# Values estimated by a neural network for known or invented materials

Al1 Na1 Po2 (space group I-42d) was studied in ML-r2SCAN, where its r²SCAN bandgap excluding SOC equals 1.7 eV.
Mg6V11TcO36 (space group Cm) was studied in ML-r2SCAN, where its r²SCAN bandgap excluding SOC equals 0.8 eV.
F4 Sr1 Zn1 (space group Cmc21) was studied in ML-r2SCAN, where its r²SCAN bandgap excluding SOC equals 5.2 eV.
Within ML-r2SCAN, Au2 Cl8 Cs1 Rb1 (space group R-3) is found to have a r²SCAN bandgap excluding SOC of 2.2 eV.
Within ML-r2SCAN, Al3 Ba2 F1 O6 (space group P-1) is found to have a r²SCAN bandgap excluding SOC of 5.1 eV.
LaAg2ErO2Se2 (space group P4mm) was studied in ML-r2SCAN (remark: 4f levels left out), where its r²SCAN bandgap excluding SOC equals 1.5 eV.
B2 Cd2 S5 (space group P63mc) was studied in ML-r2SCAN, where its r²SCAN bandgap excluding SOC equals 2.2 eV.
C1 Ge1 O7 Y2 (space group P-1) was studied in ML-r2SCAN, where its r²SCAN bandgap excluding SOC equals 5.1 eV.
Ba2 Na3 Pa1 Te6 (space group C2/m) was studied in ML-r2SCAN, where its r²SCAN bandgap excluding SOC equals 1.4 eV.
Within ML-r2SCAN, Cs2Li2CeO4 (space group C2/m) is found to have a r²SCAN bandgap excluding SOC of 2.5 eV.
Within ML-r2SCAN, Li2K2HfS4 (space group C2/m) is found to have a r²SCAN bandgap excluding SOC of 1.7 eV.
Within ML-r2SCAN, P4 Se5 (space group Pna21) is found to have a r²SCAN bandgap excluding SOC of 1.9 eV.
Ag1 In3 P2 Se2 (space group P-4m2) was studied in ML-r2SCAN, where its r²SCAN bandgap excluding SOC equals 0.5 eV.
Li3 Mo5 N3 O7 (space group Pmmn) was studied in ML-r2SCAN, where its r²SCAN bandgap excluding SOC equals 1.0 eV.
C10H6F4Bi2N2S (space group P-1) was studied in ML-r2SCAN, where its r²SCAN bandgap excluding SOC equals 2.4 eV.
Bi2 Ni1 Ru1 Zr2 (space group I-42d) was studied in ML-r2SCAN, where its r²SCAN bandgap excluding SOC equals 0.6 eV.